Machine-learning estimates for possibly hypothetical materials.

MgCd$_2$S$_3$ [Cc], for T = 300 K
functional: ML-r2SCAN+rVV10
frequency below which heat is carried (50%): 30.0 cm-1

Sr$_5$CaIn$_2$SiAs$_8$ [P$\bar{1}$], for T = 300 K
functional: ML-r2SCAN+rVV10
frequency below which heat is carried (50%): 34.2 cm-1

InPSe2S2 [C2/m], at 300 K
functional: ML-r²SCAN
frequency below which heat is carried (50%): 29.6 cm-1

Nb$_3$Zn$_2$Te$_5$ [I$\bar{4}$3m], for T = 300 K
functional: ML-r²SCAN
frequency below which heat is carried (50%): 40.3 cm-1

MgS$_2$O$_6$ [P321], for T = 300 K
functional: ML-r²SCAN
frequency below which heat is carried (50%): 54.5 cm-1

ordered Ba$_{0.5}$Ca$_{0.5}$BeBO$_3$F [P$\bar{3}$], for T = 300 K
functional: ML-r²SCAN
frequency below which heat is carried (50%): 80.5 cm-1

CsV$_2$Se$_4$ [Cm], for T = 300 K
functional: ML-r²SCAN
frequency below which heat is carried (50%): 36.3 cm-1

holmium oxysulfide [P$\bar{3}$m1], for T = 300 K
functional: ML-r²SCAN
frequency below which heat is carried (50%): 71.5 cm-1

RbRuCl3 [P63/mmc], at 300 K
functional: ML-r2SCAN+U+rVV10
frequency below which heat is carried (50%): 51.3 cm-1

Ac$_2$HoV$_3$O$_{12}$ [I4$_1$/amd], for T = 300 K
functional: ML-r²SCAN
frequency below which heat is carried (50%): 47.3 cm-1

PdSe2Br2 [C2/m], at 300 K
functional: ML-r2SCAN+rVV10
frequency below which heat is carried (50%): 37.8 cm-1

Zr$_2$FePdBi$_2$ [I$\bar{4}$2d], for T = 300 K
functional: ML-r²SCAN
frequency below which heat is carried (50%): 49.6 cm-1

Cu$_2$MgSiO$_4$ [Pmn2$_1$], for T = 300 K
functional: ML-r²SCAN
frequency below which heat is carried (50%): 55.1 cm-1

KCaMn$_2$(HAsO$_4$)$_2$(AsO$_4$) [C2/c], for T = 300 K
functional: ML-r2SCAN+U
frequency below which heat is carried (50%): 53.2 cm-1

RbKAgSeCl [Cmc2$_1$], for T = 300 K
functional: ML-r2SCAN+rVV10
frequency below which heat is carried (50%): 29.3 cm-1

Ce$_3$AgGeTe$_7$ [P6$_3$], for T = 300 K
functional: ML-r²SCAN
frequency below which heat is carried (50%): 24.2 cm-1